Estimates, from a fitted model

# ML-estimated highest zone-center phonon frequency [cm-1]; ML-estimated bulk modulus [GPa]; ML-estimated thermal conductivity [W/(m K)]
Ca0.8TiMn0.2O3 765, 175, 2.85
Sm3Cr2In6Br28 253, 17.6, 0.50
WTe 219, 42.9, 6.3
Rb2La2Mn3O10 711, 121, 2.49
Cs3In2O9 856, 33.8, 1.26
Sr2CaAsO6 783, 128, 2.85
Hf4N5 677, 231, 5.3
NaSrN 384, 58, 3.09
TiPdN 590, 222, 9.3
CaNd2WO7 819, 132, 1.41
Rh4C3 835, 238, 15.4
Rb2TiF6 636, 24.2, 1.65
Sr3AlCl2O5 729, 72, 2.15
GdAl3Fe4O12 773, 208, 5.2
CuCl4O10 1270, 15.6, 2.01
Sr2Hf0.7Ti1.3O6 797, 160, 4.87
MgAgSb4As3 239, 54, 2.53
Er5F2Br9 281, 25.3, 0.98
Tl2GeF6 582, 22.3, 1.11
PtNCl 990, 34.1, 18.5
Al0.12K0.0114Ga0.3686In0.5P 421, 77, 7.1
Ce6N10Te3Zn6 605, 106, 4.75
Sr6Zr7Se20 244, 60, 0.90
ZrNb4S8 431, 97, 3.32
Fm-3m Pb0.42P0.58Te 242, 37.7, 0.98
Na6Zr3Al4Te3C12 1258, 48.8, 3.56
Be0.4Zn0.6O 812, 162, 16.1
La3In6GaNiSe16 251, 46.5, 0.62
Ca4Ge3B2O9 1246, 71, 2.70
Rb(FeSe)2 273, 32.6, 1.28
Pr3Si4 369, 81, 9.1
KVPb3O9 827, 57, 1.58